Machine-learning estimates, not calculations

Hf substituting for W in the first coordination shell of a single C atom replacing S in 2H-WS2 (space group P63/mmc) was studied in ML-predicted HSE06 (remark: shallow levels aren't counted), where its E(0/-1) − E_VBM equals 0.29 eV.
Interstitially diffusing Na with charge +1 in rhombohedral LiTaO3 was studied in ML-estimated HSE06, where its migration barrier equals 1.74 eV.
Within ML-r2SCAN, B atom at an interstitial site, q = +3 in Cu2O (space group Pn-3m) (cuprite) is found to have a kinetic barrier to long-range diffusion of 0.98 eV.
Beryllium migration by the interstitial mechanism in GaSb (space group F-43m) (zinc-blende, charge 0) was studied in ML-predicted HSE06, where its migration barrier equals 0.65 eV.
Nb substituting for Al beside N at an O site in alpha-Al2O3 (space group R-3c) was studied in surrogate HSE06 (remark: shallow levels aren't counted), where its position of the +5/+3 level above the VBM equals 0.36 eV.
Interstitial W atoms carrying total charge +4 in InP (zinc-blende) was studied in surrogate HSE06, where its rate-limiting migration barrier equals 2.04 eV.
A nearest-neighbor pair of N on the O site and substitutional La on the Ga sublattice in β-Ga2O3 was studied in surrogate HSE06 (remark: shallow levels aren't counted), where its transition level below conduction band (+4/+3) equals 3.35 eV.
Within estimated HSE06, O on As's site next to interstitial Mn in zinc-blende GaAs (space group F-43m) is found to have a binding energy of the complex formed via O_As(-1) + Mn_i(0) → O_As–Mn_i(-1) of 0.87 eV.
Within ML-estimated r2SCAN, the +3 state of Co interstitial in ZrO2 (space group P42/nmc) (tetragonal) is found to have a migration barrier of 2.64 eV.
Within estimated r2SCAN, Ru_Si with a neighbouring V_Si [-1] in silicon is found to have an energy barrier for diffusion (excluding formation) of 1.54 eV.
Within ML-predicted HSE06, a C vacancy paired with an extra, interstitial Na atom in 4H-SiC is found to have a neutral binding energy of 2.33 eV.
Within ML-estimated HSE06, N on Al's site next to Ta on Al's site in wurtzite AlN is found to have a binding energy (positive if they attract) (N_Al(-4) + Ta_Al(0) → N_Al–Ta_Al(-4)) of 2.87 eV.
A Ge atom occupying a Zr site next to Ta in place of one Hf atom in HfZrO4 (space group Pc) (an ordered alloy) was studied in ML-estimated HSE06, where its binding energy (positive if they attract) (Ge_Zr(-2) + Ta_Hf(0) → Ge_Zr–Ta_Hf(-2)) equals 0.21 eV.
Within ML-HSE06, a nearest-neighbor pair of a W_Hf substitution and a silicon atom occupying an oxygen site in monoclinic HfO2 (remark: shallow levels aren't counted) is found to have a transition level above valence band (-3/-4) of 5.55 eV.
Within estimated HSE06, the Cl_i defect paired with Re on the Ga sublattice at nearest-neighbour distance in wurtzite GaN (space group P63mc) (remark: shallow levels aren't counted) is found to have a position of the 0/-1 level above the VBM of 2.85 eV.
The nearest-neighbour pair of one Li atom in an interstitial position and an extra Cr atom between lattice sites in wurtzite ZnO was studied in ML-estimated HSE06, where its binding energy in the neutral charge state equals 0.27 eV.